Surrogate-model predictions

1. thallium(0001) on Co-terminated cobalt monosilicide (111): ML-estimated r²SCAN+rVV10 (remark: this method has passed no lab check, and failed one on pairs that react) separation work 1.52 J/m²
2. cubic YAg(100) covered by hexagonal ruthenium(0001): ML-estimated r²SCAN+rVV10 ideal work of separation (W_sep) 3.77 J/m²